Surrogate-model predictions

At the estimated HSE level, V_C-mediated O_C diffusion in 3C-SiC (q=0) shows a migration barrier of 3.98 eV.
According to estimated HSE, migration of the Zn interstitial in zircon-type ZrSiO4 (q=+2) has a migration barrier of 0.09 eV.
According to ML-r²SCAN, V_Si-mediated Pd_Si diffusion in Si (q=-2) has a migration barrier of 1.41 eV.
At the ML-predicted r²SCAN level, V_Ga-mediated Ni_Ga diffusion in GaN (q=-2) shows a migration barrier of 2.25 eV.
At the ML-estimated r²SCAN level, V_C-mediated In_C diffusion in rocksalt TiC shows a migration barrier of 5.77 eV.
According to ML-predicted r²SCAN, migration of the W interstitial in rhombohedral LaAlO3 (q=+1) has a migration barrier of 1.69 eV.
According to ML-r²SCAN, V_Hf-mediated B_Hf diffusion in monoclinic HfO2 (q=-5) has a migration barrier of 2.31 eV.
At the ML-r²SCAN level, Sn migration by the vacancy mechanism in GaSb (F-43m) (zinc-blende, on Ga's site, paired with a vacancy of Ga, charge -1) shows a migration barrier of 1.7 eV.